Rough figures, taken from calculations and perturbed at random

When substitutional F on the O site and the V_O defect on neighbouring sites in θ-Al2O3 [C2/m] is calculated with approximate HSE06, the binding energy (positive if they attract) (F_O(-1) + v_O(0) → F_O–v_O(-1)) is 0.44 eV. When Zr on La's site next to a vacancy of O in hexagonal La2O3 [P-3m1] is calculated with approximate HSE06, the depth of the +3/+2 level below the CBM is 1.23 eV. When Ca occupying one Y site paired with one N atom in place of a host O atom at nearest-neighbour distance in bixbyite Y2O3 is calculated with approximate HSE06, the transition level above valence band (+3/+2) is 1.73 eV. We ran approximate HSE06 on a complex of a vacancy on the In site and a V_O vacancy in bixbyite In2O3 (remark: the host may rearrange around v_In–v_O(+2)) and found that its complex binding energy for total charge +2 is 1.14 eV. When interstitial B in fcc Au is calculated with approximate r2SCAN, the energy barrier for diffusion (excluding formation) (in all three dimensions) is 0.75 eV. When an extra Li atom between lattice sites as a nearest neighbour of Zr at a site normally held by Si in α-quartz SiO2 [P3221] is calculated with approximate HSE06 (remark: the host may rearrange around Zr_Si–Li_i(-1)), the thermodynamic 0/-1 level above the valence band is 6.45 eV. When an interstitial H atom with Si occupying one Hf site as its nearest neighbour in HfZrO4 [Pc] (an ordered alloy) is calculated with approximate HSE06, the pair binding energy at total charge -1 is 1.57 eV. When the V_B defect in the first coordination shell of substitutional Si on the B site in BN [F-43m] is calculated with approximate HSE06 (remark: v_B(-3) may not be converged), the binding energy when E_F lies at the conduction band's bottom is 3.04 eV. We ran approximate HSE06 on the Ga monovacancy next to a single Mg atom replacing Ga in zinc-blende GaP (remark: Mg_Ga–v_Ga can rearrange into a lower defect; v_Ga can rearrange into a lower defect) and found that its energy released by the reaction Mg_Ga(-1) + v_Ga(-3) → Mg_Ga–v_Ga(-4) is -0.95 eV. We ran approximate HSE06 on a complex of N on the C site and substitutional S on the C sublattice in diamond and found that its +2/+1 level relative to the VBM is 0.36 eV. When substitutional Pt on the Si site and an extra Na atom between lattice sites side by side in diamond cubic Si is calculated with approximate HSE06, the binding energy (attraction positive) for Pt_Si(0) + Na_i(+1) → Pt_Si–Na_i(+1) is 0.18 eV. When interstitial H next to Cl substituting for Te in zinc-blende ZnTe is calculated with approximate HSE06, the binding energy for Cl_Te(+1) + H_i(+1) → Cl_Te–H_i(+2) is -0.31 eV. When C on N's site next to Li on Ga's site in wurtzite GaN [P63mc] is calculated with approximate HSE06 (remark: C_N–Li_Ga(+3) can rearrange into a lower defect; C_N–Li_Ga can rearrange into a lower defect; the host may rearrange around C_N(+3)), the association energy for C_N(+3) + Li_Ga(0) → C_N–Li_Ga(+3) is 5.43 eV. When the nearest-neighbour configuration of one Si atom in place of a host Zr atom and Mg at a site normally held by Zr in monoclinic ZrO2 [P21/c] is calculated with approximate HSE06 (remark: some electrons of Mg_Zr–Si_Zr(-3) may be the host's own), the pair binding energy (Mg_Zr(-2) + Si_Zr(-1) → Mg_Zr–Si_Zr(-3)) is 0.46 eV. When interstitially diffusing Mo [+5] in rutile GeO2 (unpaired electrons: 1) is calculated with approximate HSE06 (remark: r2SCAN's barrier changed by +0.49 eV from the smaller supercell to the larger, so it may not be converged in the cell's size), the migration energy (along [0 1 0]) is 2.14 eV. We ran approximate r2SCAN on the Au interstitial carrying total charge +1 in InP [F-43m] (zinc-blende) and found that its migration energy (in all three dimensions) is 0.97 eV.